Surrogate-model predictions

[surrogate r²SCAN+rVV10] Pm-3m HoTl(111) on P-3m1 Pr2O2Se(0001) (remark: this method failed a lab check: work of separation): ideal work of separation (W_sep) = 1.32 J/m2
[surrogate r²SCAN+rVV10] film of Ta2GaC(0001) on Li2PdO2(001) (remark: this method failed a lab check: work of separation): ideal work of separation (W_sep) = 2.82 J/m2
[surrogate r²SCAN+rVV10] film of MoSi2(001) on ZnTe(110) (remark: this method failed a lab check: work of separation): ideal work of separation (W_sep) = 0.91 J/m2
[surrogate r²SCAN+rVV10] film of Pd2Si(10-10) on V(111): ideal work of separation (W_sep) = 4.34 J/m2
[surrogate r²SCAN+rVV10] P4/mmm FePt(101) on P-31m Ta2N(11-2-1): ideal work of separation (W_sep) = 4.07 J/m2
[surrogate r²SCAN+rVV10] film of ZrNi3(0001) on Ag(111): ideal work of separation (W_sep) = 2.85 J/m2
[surrogate r²SCAN+rVV10] I4/mmm TaNi2(001) on P-31m CdAs2O6(10-10) (remark: this method failed a lab check: work of separation): ideal work of separation (W_sep) = 3.17 J/m2
[surrogate r²SCAN+rVV10] film of LaZn5(10-10) on Ba2SnO4(001) (remark: this method failed a lab check: work of separation): ideal work of separation (W_sep) = 1.16 J/m2
[surrogate r²SCAN+rVV10] film of NdS(100) on BaNb4O6(001): ideal work of separation (W_sep) = 2.14 J/m2
[surrogate r²SCAN+rVV10] CoSi2(110) (fluorite structure)/Ru(0001) interface (remark: this method has passed no lab check, and failed one on pairs that react): separation work = 4.59 J/m2
[surrogate r²SCAN+rVV10] film of ZnGeO3(0001) on Ag2SO4(001): ideal work of separation (W_sep) = 0.71 J/m2
[surrogate r²SCAN+rVV10] film of FePd(101) on TaSi2(10-11): ideal work of separation (W_sep) = 3.64 J/m2
[surrogate r²SCAN+rVV10] film of Li2CeP2(0001) on Mg2PN3(100): ideal work of separation (W_sep) = 1.25 J/m2
[surrogate r²SCAN+rVV10] Fd-3m YPt2(110) on Im-3m Mo(110): ideal work of separation (W_sep) = 4.05 J/m2
[surrogate r²SCAN+rVV10] film of SrMg(111) on Na3As(0001) (remark: this method failed a lab check: work of separation): ideal work of separation (W_sep) = 0.67 J/m2
[surrogate r²SCAN+rVV10] film of MnPd(110) on ZrSi(001): ideal work of separation (W_sep) = 3 J/m2
[surrogate r²SCAN+rVV10] film of YCu5(11-21) on VNi3(112): ideal work of separation (W_sep) = 3.86 J/m2
[surrogate r²SCAN+rVV10] P63/mmc PtSn(10-11) on P42/m PdS(001) (remark: this method failed a lab check: work of separation): ideal work of separation (W_sep) = 2.02 J/m2
[surrogate r²SCAN+rVV10] GaN(10−10) (wurtzite structure)/RuAl(110) interface (remark: this method failed its lab check): separation work = 2.41 J/m2
[surrogate r²SCAN+rVV10] film of Mo3Al2C(100) on PdCoO2(01-15): ideal work of separation (W_sep) = 4.03 J/m2
[surrogate r²SCAN+rVV10] film of BaI2(001) on CuGaO2(11-20): ideal work of separation (W_sep) = 0.52 J/m2
[surrogate r²SCAN+rVV10] P42/mnm RuO2(110) on Fm-3m Al(110): ideal work of separation (W_sep) = 3.39 J/m2
[surrogate r²SCAN+rVV10] Fd-3m SrPd2(100) on I4/mmm SrGa4(112): ideal work of separation (W_sep) = 2.15 J/m2
[surrogate r²SCAN+rVV10] film of TiGe2(001) on Co2MnSn(111): ideal work of separation (W_sep) = 3.88 J/m2